ML estimates for known or invented materials:

Q: What does ML-HSE06+SOC give for GaAs0.1875Sb0.8125/In0.4375Al0.5625As0.5625P0.4375 on InSb(001) (remark: this method failed a lab check)?
A: The VBM of GaAs$_{0.1875}$Sb$_{0.8125}$ relative to In$_{0.4375}$Al$_{0.5625}$As$_{0.5625}$P$_{0.4375}$ is 0.58 eV.

Task: estimate the ML-r²SCAN result for Au as a dilute alloying solute in Ir (iridium) (Fm$\bar{3}$m).
Answer: solution energy relative to the elemental solute 1.44 eV

Task: estimate the ML-r2SCAN+U result for CaMnSe$_{2}$O$_{6}$ (2$\bar{1}$$\bar{1}$3) (P31m) (from the bulk band edges).
Answer: ionization energy 5.93 eV

Q: What does ML-r²SCAN give for a La$_{3}$Ti gate on a-Al$_{2}$O$_{3}$, with 4.5 interfacial O atoms per nm² (remark: a learned potential made the glass; this method failed a lab check)?
A: The EWF is 3.17 eV.

Q: What does ML-r²SCAN give for Hf2Ti5N6 (P4/mmm)?
A: The bulk modulus B is 259 GPa.

Task: estimate the ML-r²SCAN result for SrC$_{2}$N$_{4}$H$_{2}$ (C2/c) (calculated at 300 K).
Answer: κ$_{lat}$ without phonon-isotope scattering 2.23 W/mK

Q: What does ML-r2SCAN+rVV10 with HSE06 band edges give for P63/mmc Ti3Al(10-10) on P42/mnm MnF2(100) (remark: this method failed a lab check)?
A: The n-type Schottky barrier is 2.14 eV.

Q: What does ML-r2SCAN+rVV10 give for a neutral N vacancy in K$_{2}$NH$_{5}$ (Cm) (μ_N at the N-rich limit)?
A: The defect formation energy is 1.42 eV.

Q: What does ML-HSE give for the (010) surface of Cd(OH)F (P212121) (from the bulk band edges)?
A: The ionization energy is 7.80 eV.

Q: What does ML-r²SCAN give for Co$_{6}$AlLa$_{2}$Ge$_{4}$ (P6$_{3}$mc)?
A: The mean linear CTE at 300 K is 12.2 ppm/K.

Task: estimate the ML-r²SCAN result for Ni$_{10}$Ta$_{3}$Mg$_{2}$As$_{2}$ (C2/m).
Answer: heat of formation -0.31 eV/atom

Q: What does ML-r²SCAN give for RuIrO3 (P21/m)?
A: The heat of formation is -0.82 eV/atom.

Task: estimate the ML-r²SCAN result for Nb$_{12}$ZnAg$_{6}$ (R$\bar{3}$).
Answer: predicted E$_{gap}$ 0.00 eV

Task: estimate the ML-HSE result for Cu2ZrO5 (Fdd2).
Answer: predicted E$_{gap}$ 1.85 eV

Q: What does ML-r2SCAN+rVV10 with HSE06 band edges give for tetragonal Zr$_{3}$GeO$_{8}$(001) contacted by face-centered cubic Al(100) (remark: this method failed a lab check)?
A: The n-type Schottky barrier is 0.97 eV.

Task: estimate the ML-r2SCAN+rVV10 result for ReTiCsN$_{4}$ (R$\bar{3}$m).
Answer: electron band mass 1.01 mₑ